# Values estimated by a neural network (not simulated directly)

Within ML-r²SCAN+rVV10 shifted to the HSE06 gap, Ca18CdSe15S4 [P4/nnc] is found to have an efficiency of an ideal solar cell 0.5 μm thick by direct absorption of 1.9 %.